Output of a DFT surrogate for real and hypothetical materials:

Q: What does ML-r2SCAN meta-GGA give for tetragonal La₂TaIr₃In₄ (P4̄m2)?
A: The absorption cross section per unit volume of a small sphere in water from 400 to 700 nm is 17.0 μm²/μm³.

Task: estimate the ML-r2SCAN meta-GGA result for cubic Ti₄Ga₁₆Ge₁₅Ru₅ (Fm3̄m).
Answer: absorption cross section per unit volume of a small sphere in water from 400 to 700 nm 9.1 μm²/μm³

Q: What does ML-r2SCAN meta-GGA give for tetragonal Ca₂MgTi₄Al₃ (P4̄m2)?
A: The absorption cross section per unit volume of a small sphere in water from 400 to 700 nm is 17.3 μm²/μm³.

Task: estimate the ML-r2SCAN meta-GGA result for trigonal Mg₅TiPd₂Rh₂ (P3̄m1).
Answer: absorption cross section per unit volume of a small sphere in water from 400 to 700 nm 19.0 μm²/μm³

Task: estimate the ML-r2SCAN meta-GGA result for tetragonal Y₂ScCo₃Sn₄ (P4̄m2).
Answer: absorption cross section per unit volume of a small sphere in water from 400 to 700 nm 15.9 μm²/μm³

Task: estimate the ML-r2SCAN meta-GGA result for Ni2RhZn6 (P-3m1).
Answer: absorption cross section per unit volume of a small sphere in water from 400 to 700 nm 18.9 μm²/μm³

Task: estimate the ML-r2SCAN meta-GGA result for CsPd2P4 (I-42m).
Answer: absorption cross section per unit volume of a small sphere in water from 400 to 700 nm 15.1 μm²/μm³

Task: estimate the ML-r2SCAN meta-GGA result for cubic MgPdPtZn (F4̄3m).
Answer: absorption cross section per unit volume of a small sphere in water from 400 to 700 nm 26.6 μm²/μm³

Q: What does ML-r2SCAN meta-GGA give for tetragonal LaNiCuSi₂ (P4/nmm)?
A: The absorption cross section per unit volume of a small sphere in water from 400 to 700 nm is 16.7 μm²/μm³.

Q: What does ML-r2SCAN meta-GGA give for CaPdPtSn2 (I-4m2)?
A: The absorption cross section per unit volume of a small sphere in water from 400 to 700 nm is 28.6 μm²/μm³.

Task: estimate the ML-r2SCAN meta-GGA result for tetragonal HfRhAl₄ (P4̄m2).
Answer: absorption cross section per unit volume of a small sphere in water from 400 to 700 nm 12.8 μm²/μm³

Q: What does ML-r2SCAN meta-GGA give for tetragonal Sr₃Th₄Ag₂Sb₂Pd (P4/n)?
A: The absorption cross section per unit volume of a small sphere in water from 400 to 700 nm is 20.0 μm²/μm³.

Q: What does ML-r2SCAN+rVV10 give for orthorhombic In₂Ge₂Bi (Cmmm)?
A: The absorption cross section per unit volume of a small sphere in water from 400 to 700 nm is 8.31 μm²/μm³.

Q: What does ML-r2SCAN meta-GGA give for orthorhombic LuTi₂₆Ga₄Sb₃Au₆ (Immm)?
A: The absorption cross section per unit volume of a small sphere in water from 400 to 700 nm is 15.3 μm²/μm³.

Task: estimate the ML-r2SCAN meta-GGA result for HfZnSi2 (P4/nmm).
Answer: absorption cross section per unit volume of a small sphere in water from 400 to 700 nm 10.1 μm²/μm³

Task: estimate the ML-r2SCAN meta-GGA result for orthorhombic YAgCu₆ (Cmmm).
Answer: absorption cross section per unit volume of a small sphere in water from 400 to 700 nm 22.5 μm²/μm³